Approximate values from a learned model for real and hypothetical materials (not calculations)

Within ML-DFT (r2SCAN), orthorhombic Ti-Nb-In compound Ti3Nb2In3 (Aem2, orthorhombic) is found to have a σ_abs/V for a small spherical nanoparticle in water at λ = 700–1350 nm of 4.2 μm²/μm³.